{"compound": "monoclinic CuMn8Si2", "space_group": "C2/m", "method": "ML-r2SCAN", "imaginary dielectric function ε2 (interband only) at 1.25 eV": 32.7}
{"compound": "rhombohedral AlCe2Zn", "space_group": "R3m", "method": "ML-r²SCAN+rVV10", "imaginary dielectric function ε2 (interband only) at 0.5 eV": 56}
{"compound": "Rb2Li2PaS4", "space_group": "C2/m", "method": "ML-r2SCAN", "predicted smallest direct gap [eV]": 0.83}
{"compound": "tetragonal SeZn(112) surface", "space_group": "P42/mmc", "system": "from the bulk band edges", "method": "ML-r2SCAN", "electron affinity (EA) [eV]": 4.13}
{"compound": "La5Y5Bi6", "space_group": "I4/mmm", "method": "ML-r²SCAN+rVV10", "interconnect figure of merit ρλ [×10⁻¹⁶ Ω m²]": 26.3}
{"compound": "tetragonal MoSi3", "space_group": "I4/mmm", "method": "ML-r2SCAN", "Poisson's ratio": 0.181}
{"compound": "rhombohedral CaHfLa2O6", "space_group": "R-3", "method": "ML-r2SCAN", "r2SCAN band gap without spin-orbit coupling [eV]": 4.90}
{"compound": "glassy SiPN (atomic ratio Si:P:N = 26:43:31, 2.459 g/cc)", "method": "ML-r²SCAN+rVV10", "remark": "a learned potential made the glass; the potential biases the coordination", "average CN": 3.5}
{"compound": "Pt3Cu4", "space_group": "R-3", "method": "ML-r2SCAN", "volume [A^3/atom]": 13.2}
{"compound": "triclinic C12H13BF2O4", "space_group": "P-1", "method": "ML-r²SCAN+rVV10 shifted to the HSE06 gap", "direct-transition absorption onset at α = 10 × 10⁴ cm⁻¹ [eV]": 3.86}
{"compound": "Li2V5Ag3Sn5S5", "space_group": "P-6m2", "system": "F on S's site, in the growth that favours it most", "method": "ML-r²SCAN with HSE06 band edges", "remark": "further charges may be stable", "E_form at the VBM (q = +1) [eV]": 1.21}
{"compound": "Mn3TeO8", "space_group": "C2/m", "method": "ML-r²SCAN+U", "Young's modulus [GPa]": 224}